- CaPd2Tl (Fm-3m): ML-DFT-r2SCAN absorptive part ε_2 of the interband dielectric function averaged from 800 to 2500 nm 18.1
- ZrIr2Ni (P4/mmm): ML-DFT-r2SCAN absorptive part ε_2 of the interband dielectric function averaged from 800 to 2500 nm 37.7
- Zr3NiRhPdAl3 (P-6): ML-DFT-r2SCAN absorptive part ε_2 of the interband dielectric function averaged from 800 to 2500 nm 30.6
- Ca2Rh3Bi (R-3m): ML-DFT-r2SCAN absorptive part ε_2 of the interband dielectric function averaged from 800 to 2500 nm 45.5
- Ca2Sc6ZnF3 (I4/mmm): ML-DFT-r2SCAN absorptive part ε_2 of the interband dielectric function averaged from 800 to 2500 nm 26.1
- SmHf3Si5Mo9C4 (P63/mmc): ML-DFT-r2SCAN absorptive part ε_2 of the interband dielectric function averaged from 800 to 2500 nm 39.1
- YbAgSb (F-43m): ML-DFT-r2SCAN absorptive part ε_2 of the interband dielectric function averaged from 800 to 2500 nm 11.0
- Sc5Ge2Sb (I4/mcm): ML-DFT-r2SCAN absorptive part ε_2 of the interband dielectric function averaged from 800 to 2500 nm 24.2
- VIr3Pt10Au2 (I4/mmm): ML-DFT-r2SCAN absorptive part ε_2 of the interband dielectric function averaged from 800 to 2500 nm 86.8
- La2Co4KSb3 (P-4m2): ML-DFT-r2SCAN absorptive part ε_2 of the interband dielectric function averaged from 800 to 2500 nm 22.9
- YThCu3Si2P3 (Pnma): ML-DFT-r2SCAN absorptive part ε_2 of the interband dielectric function averaged from 800 to 2500 nm 17.5
- Zn3Ge2Sb4 (P-43m): ML-DFT-r2SCAN absorptive part ε_2 of the interband dielectric function averaged from 800 to 2500 nm 11.4
- Ti4AlZnC2 (P-6m2): ML-DFT-r2SCAN absorptive part ε_2 of the interband dielectric function averaged from 800 to 2500 nm 29.4
- Hf6C2NS3 (C2/m): ML-DFT-r2SCAN absorptive part ε_2 of the interband dielectric function averaged from 800 to 2500 nm 25.7
- Sc6FeIrRu2 (Immm): ML-DFT-r2SCAN absorptive part ε_2 of the interband dielectric function averaged from 800 to 2500 nm 38.9
- Ca2PtP (Amm2): ML-DFT-r2SCAN absorptive part ε_2 of the interband dielectric function averaged from 800 to 2500 nm 7.8